Neural-network predictions for real and hypothetical materials (not first-principles results)

Q: What does ML-r²SCAN give for Nb3SeF4Cl3 in P3m1, #156?
A: The electronic contribution to the dielectric constant from r2SCAN is 4.80.

Q: What does ML-HSE06 give for Cs9Ag3As2I6 in R-3m, #166?
A: The high-frequency dielectric constant is 3.57.